ML estimates for known or invented materials (not calculations)

| crystal | symmetry | system | functional | remark | (+/0) defect level above the top of the valence band [eV] |
|---|---|---|---|---|---|
| ZnGa3ON3 | P1 | Si on Ga's site | ML-HSE06 | further charges may be stable | 2.60 |